Estimates, from a fitted model

# ML-estimated static permittivity; ML-estimated volume per atom V₀ [Å³]; ML-estimated electronic dielectric constant; ML-estimated modulus of rigidity [GPa]; ML-estimated band gap [eV]
Ba3In2SeO5 is 18.3 19.0 4.6 38.2 2.33
Sr₂HoVO₆ is 18.9 14.1 4.1 60 2.74
Ca5P4H10O20 is 7.7 10.5 2.6 28.1 7.51
RbZn(NO2)3 is 5.6 13.7 2.8 14.5 3.20
SrSe₂WO₈ is 16.1 14.5 3.9 28.9 3.76
BaLi5Ta2BrO8 is 14.0 12.8 3.6 44.3 4.61
HoSbO4 is 13.6 12.6 3.8 71 4.30
Zr₃SnO₈ is 22.2 11.5 4.5 77 5.00